* GaAs0.375Sb0.625/In0.25Al0.75Sb on InP(001): ML-HSE06 with spin–orbit coupling (remark: this method failed a lab check) conduction-band edge of In0.25Al0.75Sb above that of GaAs0.375Sb0.625 0.26 eV
* In0.1875Al0.125Ga0.6875As/GaP on Zn0.5625Cd0.4375Se(001): ML-HSE06 with spin–orbit coupling (remark: this method failed a lab check) conduction-band edge of GaP above that of In0.1875Al0.125Ga0.6875As 0.14 eV
* InxGa1−xP (x = 0.6875)/Al0.5625Ga0.4375As0.4375Sb0.5625 heterostructure on a (001) InAs substrate: ML-HSE06 with spin–orbit coupling (remark: this method failed a lab check) conduction-band edge of Al0.5625Ga0.4375As0.4375Sb0.5625 above that of In0.6875Ga0.3125P 0.65 eV
* CdS1−xTex (x = 0.25)/HgxCd1−xSe (x = 0.625) heterostructure on a (001) Hg0.25Mg0.75Se substrate: ML-HSE06 with spin–orbit coupling (remark: this method failed a lab check) conduction-band edge of Hg0.625Cd0.375Se above that of CdS0.75Te0.25 -0.89 eV
* ZnxCd1−xSe (x = 0.375)/AlAs1−xSbx (x = 0.875) heterostructure on a (001) In0.625Al0.375As substrate: ML-HSE06 with spin–orbit coupling (remark: this method failed a lab check) conduction-band edge of AlAs0.125Sb0.875 above that of Zn0.375Cd0.625Se 0.94 eV
* AlAs1−xPx (x = 0.5625)/GaSb heterostructure on a (001) GaAs0.9375Sb0.0625 substrate: ML-HSE06 with spin–orbit coupling (remark: this method failed a lab check) conduction-band edge of GaSb above that of AlAs0.4375P0.5625 0.38 eV
* In0.3125Al0.6875P/Al0.0625Ga0.9375As on Ge(110): ML-HSE06 with spin–orbit coupling (remark: this method failed a lab check) conduction-band edge of Al0.0625Ga0.9375As above that of In0.3125Al0.6875P -0.02 eV
* Hg0.5625Cd0.4375S0.75Se0.25/GaAs0.4375Sb0.5625 on InP(110): ML-HSE06 with spin–orbit coupling (remark: this method failed a lab check) conduction-band edge of GaAs0.4375Sb0.5625 above that of Hg0.5625Cd0.4375S0.75Se0.25 0.91 eV
* MgS0.4375Se0.5625/Zn0.4375Cd0.1875Mg0.375S0.625Se0.375 on GaAs(001): ML-HSE06 with spin–orbit coupling (remark: this method failed a lab check) conduction-band edge of Zn0.4375Cd0.1875Mg0.375S0.625Se0.375 above that of MgS0.4375Se0.5625 -0.47 eV
* Si1−xGex (x = 0.75)/Si0.375Ge0.59375Sn0.03125 heterostructure on a (001) Si0.75Ge0.25 substrate: ML-HSE06 with spin–orbit coupling (remark: this method failed a lab check) conduction-band edge of Si0.375Ge0.59375Sn0.03125 above that of Si0.25Ge0.75 -0.07 eV
* Ge0.875Sn0.125/In0.4375Al0.125Ga0.4375P on Si0.5Ge0.5(110): ML-HSE06 with spin–orbit coupling (remark: this method failed a lab check) conduction-band edge of In0.4375Al0.125Ga0.4375P above that of Ge0.875Sn0.125 0.52 eV
* Hg0.1875Cd0.8125S/ZnS on GaAs(001): ML-HSE06 with spin–orbit coupling (remark: this method failed a lab check) conduction-band edge of ZnS above that of Hg0.1875Cd0.8125S 1.21 eV
* In0.6875Al0.3125P/GaAs on InP(001): ML-HSE06 with spin–orbit coupling (remark: this method failed a lab check) conduction-band edge of GaAs above that of In0.6875Al0.3125P -0.49 eV
* AlAs1−xPx (x = 0.0625)/Al0.1875Ga0.8125As0.3125P0.6875 heterostructure on a (001) InAs substrate: ML-HSE06 with spin–orbit coupling (remark: this method failed a lab check) conduction-band edge of Al0.1875Ga0.8125As0.3125P0.6875 above that of AlAs0.9375P0.0625 -0.23 eV
* AlxGa1−xAs (x = 0.75)/In0.375Ga0.625As0.0625P0.9375 heterostructure on a (001) GaAs substrate: ML-HSE06 with spin–orbit coupling (remark: this method failed a lab check) conduction-band edge of In0.375Ga0.625As0.0625P0.9375 above that of Al0.75Ga0.25As -0.06 eV
* Al0.375Ga0.625As0.375P0.625/In0.3125Ga0.6875As0.5625P0.4375 heterostructure on a (001) InP substrate: ML-HSE06 with spin–orbit coupling (remark: this method failed a lab check) conduction-band edge of In0.3125Ga0.6875As0.5625P0.4375 above that of Al0.375Ga0.625As0.375P0.625 -0.24 eV
* MgSe1−xTex (x = 0.9375)/InSb heterostructure on a (001) Hg0.375Mg0.625Te substrate: ML-HSE06 with spin–orbit coupling (remark: this method failed a lab check) conduction-band edge of InSb above that of MgSe0.0625Te0.9375 -1.24 eV
* CdS1−xSex (x = 0.4375)/AlxGa1−xSb (x = 0.0625) heterostructure on a (001) GaSb substrate: ML-HSE06 with spin–orbit coupling (remark: this method failed a lab check) conduction-band edge of Al0.0625Ga0.9375Sb above that of CdS0.5625Se0.4375 0.63 eV
* InxGa1−xAs (x = 0.4375)/MgS heterostructure on a (110) GaAs substrate: ML-HSE06 with spin–orbit coupling (remark: this method failed a lab check) conduction-band edge of MgS above that of In0.4375Ga0.5625As 0.86 eV
* In0.5625Al0.1875Ga0.25As/In0.0625Al0.9375As0.5625Sb0.4375 on InP(001): ML-HSE06 with spin–orbit coupling (remark: this method failed a lab check) conduction-band edge of In0.0625Al0.9375As0.5625Sb0.4375 above that of In0.5625Al0.1875Ga0.25As 0.74 eV
* GaAs1−xPx (x = 0.125)/Si1−xSnx (x = 0.0625) heterostructure on a (001) Ge substrate: ML-HSE06 with spin–orbit coupling (remark: this method failed a lab check) conduction-band edge of Si0.9375Sn0.0625 above that of GaAs0.875P0.125 -0.61 eV
* CdxMg1−xS (x = 0.1875)/Al0.0625Ga0.9375P0.875Sb0.125 heterostructure on a (001) GaAs substrate: ML-HSE06 with spin–orbit coupling (remark: this method failed a lab check) conduction-band edge of Al0.0625Ga0.9375P0.875Sb0.125 above that of Cd0.1875Mg0.8125S -0.10 eV
* In0.625Al0.25Ga0.125As0.4375Sb0.5625/In0.625Al0.375P0.5Sb0.5 heterostructure on a (001) AlAs0.375Sb0.625 substrate: ML-HSE06 with spin–orbit coupling (remark: this method failed a lab check) conduction-band edge of In0.625Al0.375P0.5Sb0.5 above that of In0.625Al0.25Ga0.125As0.4375Sb0.5625 0.32 eV
* ZnxCd1−xSe (x = 0.625)/Hg0.25Cd0.25Mg0.5S0.4375Se0.5625 heterostructure on a (001) InP substrate: ML-HSE06 with spin–orbit coupling (remark: this method failed a lab check) conduction-band edge of Hg0.25Cd0.25Mg0.5S0.4375Se0.5625 above that of Zn0.625Cd0.375Se -0.17 eV
* AlSb/In0.625Al0.1875Ga0.1875As heterostructure on a (001) InAs substrate: ML-HSE06 with spin–orbit coupling (remark: this method failed a lab check) conduction-band edge of In0.625Al0.1875Ga0.1875As above that of AlSb -1.12 eV
* Al0.5Ga0.5N/In0.125Al0.875N on GaN(0001): ML-HSE06 with spin–orbit coupling (remark: this method failed a lab check) conduction-band edge of In0.125Al0.875N above that of Al0.5Ga0.5N 0.04 eV
* Si/Si0.0625Ge0.9375 on Zn0.375Cd0.625Se(001): ML-HSE06 with spin–orbit coupling (remark: this method failed a lab check) conduction-band edge of Si0.0625Ge0.9375 above that of Si 0.45 eV
* InxGa1−xP (x = 0.6875)/InxAl1−xP (x = 0.25) heterostructure on a (001) GaAs substrate: ML-HSE06 with spin–orbit coupling (remark: this method failed a lab check) conduction-band edge of In0.25Al0.75P above that of In0.6875Ga0.3125P -0.02 eV
* InxGa1−xAs (x = 0.3125)/Al0.25Ga0.75As0.375P0.625 heterostructure on a (001) GaSb substrate: ML-HSE06 with spin–orbit coupling (remark: this method failed a lab check) conduction-band edge of Al0.25Ga0.75As0.375P0.625 above that of In0.3125Ga0.6875As 0.43 eV
* CdSe/InxGa1−xAs (x = 0.625) heterostructure on a (001) GaAs substrate: ML-HSE06 with spin–orbit coupling (remark: this method failed a lab check) conduction-band edge of In0.625Ga0.375As above that of CdSe 0.11 eV
* AlSb/Al0.625Ga0.375As0.0625Sb0.9375 heterostructure on a (001) InAs substrate: ML-HSE06 with spin–orbit coupling (remark: this method failed a lab check) conduction-band edge of Al0.625Ga0.375As0.0625Sb0.9375 above that of AlSb 0.03 eV
* InP1−xSbx (x = 0.125)/InxAl1−xAs (x = 0.5625) heterostructure on a (001) InP substrate: ML-HSE06 with spin–orbit coupling (remark: this method failed a lab check) conduction-band edge of In0.5625Al0.4375As above that of InP0.875Sb0.125 0.22 eV